Estimates for ideal, clean interfaces

Formula, Theory, Remark, Work of separation W_sep [J m-2]
IrGe (011)/LiZn (111), estimated r²SCAN+rVV10, -, 2.29
BaNbO3 (100)/Ag2O (100), estimated r²SCAN+rVV10, this method failed a lab check: work of separation, 3.26
Ni2In3 (10-10)/ZnGeAs2 (110), estimated r²SCAN+rVV10, this method failed a lab check: work of separation, 1.63
SrAg5 (0001)/GeS (100), estimated r²SCAN+rVV10, this method failed a lab check: work of separation, 0.88
Fd-3m LaRu2(110) on Fm-3m NaCl(110), estimated r²SCAN+rVV10, this method failed a lab check: work of separation, 0.81
HoRh (110)/MgAg (100), estimated r²SCAN+rVV10, -, 2.13
cubic ZnS (111)A/BaF2 (111), estimated r²SCAN+rVV10, -, 0.54
Fm-3m LuS(100) on F-43m YNiSb(110), estimated r²SCAN+rVV10, this method failed a lab check: work of separation, 1.47
Cr2AlC (0001)/Cr3C (010), estimated r²SCAN+rVV10, -, 6.03
Pm-3m KMgF3(110) on R-3m KLuS2(10-14), estimated r²SCAN+rVV10, -, 0.74
ZnSiO3 (100)/MgB4 (001), estimated r²SCAN+rVV10, -, 2.45
V2C (010)/Rb2Te (111), estimated r²SCAN+rVV10, this method failed a lab check: work of separation, 0.97
MgPd (100)/TmMg (110), estimated r²SCAN+rVV10, -, 3.39
LaFeO3 (100)/CuInSe2 (110), estimated r²SCAN+rVV10, -, 1.15
Li (110)/InSe (0001) [P63/mmc], estimated r²SCAN+rVV10, this method failed a lab check: work of separation, 1.13
Pt3Si (11-1)/HfIr3 (110), estimated r²SCAN+rVV10, -, 4.41